Learned estimates of DFT results for real and hypothetical materials (not simulated directly).

ML-r2SCAN run on Mo4Y5 in P63/mcm finished: reflectance (633 nm) = 55.1 %
ML-r2SCAN run on Sc2CuGa3 in Pmm2 finished: interband ε2 (1 eV) = 23.7
ML-r²SCAN shifted to the HSE06 gap run on ordered K1.5Na0.5CuH3 in P-3m1 finished: direct absorption at 589 nm = 0.0 per μm
ML-r²SCAN shifted to the HSE06 gap run on F2O3RbSeY in P-1 finished: refractive index at long wavelengths = 1.62